Estimated by a model fitted to DFT

LaB₆(111) on Na₂Te(110) by surrogate r²SCAN+rVV10 (remark: this method failed a lab check: work of separation) -> work of interfacial separation 0.6 J/m²
HfTe₅(010) on Si(111) by surrogate r²SCAN+rVV10 (remark: this method failed a lab check: work of separation) -> work of interfacial separation 0.9 J/m²
Pm-3m RuAl(110) on P-3m1 CaMg2N2(0001) by surrogate r²SCAN+rVV10 (remark: this method failed a lab check: work of separation) -> work of interfacial separation 1.6 J/m²
Cr₃C(001) on Cu₂MgSiSe₄(110) by surrogate r²SCAN+rVV10 (remark: this method failed a lab check: work of separation) -> work of interfacial separation 2 J/m²
ZrRu(110) on fcc Co(100) by surrogate r²SCAN+rVV10 -> work of interfacial separation 4.2 J/m²
LaRh(010) on Sb₂S₃(100) by surrogate r²SCAN+rVV10 (remark: this method failed a lab check: work of separation) -> work of interfacial separation 1.9 J/m²
CaMg₂N₂(0001) on Ca₂Pt₃O₈(0001) by surrogate r²SCAN+rVV10 -> work of interfacial separation 1.4 J/m²
WB(001) on Tm₂O₂S(0001) by surrogate r²SCAN+rVV10 (remark: this method failed a lab check: work of separation) -> work of interfacial separation 1.6 J/m²
TaO₂(110) on PdGe(101) by surrogate r²SCAN+rVV10 -> work of interfacial separation 1.3 J/m²
MoB(001) on hexagonal BN(0001) by surrogate r²SCAN+rVV10 (remark: this method failed a lab check: work of separation) -> work of interfacial separation 0.3 J/m²
Fe(110) bonded to MoSi-terminated Mo₃Si(001) by surrogate r²SCAN+rVV10 (remark: this method has passed no lab check, and failed one on pairs that react) -> work of separation (WoS) 4.5 J/m²
HfH₂(101) on TiIr₃(100) by surrogate r²SCAN+rVV10 -> work of interfacial separation 4.5 J/m²
ScS(100) on PdCoO₂(011̄5) by surrogate r²SCAN+rVV10 -> work of interfacial separation 3.2 J/m²
PdCoO₂(011̄5) on CaAgAs(101̄0) by surrogate r²SCAN+rVV10 (remark: this method failed a lab check: work of separation) -> work of interfacial separation 2.5 J/m²
In₄Se₃(010) on LaYO₃(001) by surrogate r²SCAN+rVV10 -> work of interfacial separation 0.6 J/m²
ThNi₂(101̄0) on TiSi₂(010) (Fddd) by surrogate r²SCAN+rVV10 -> work of interfacial separation 4.7 J/m²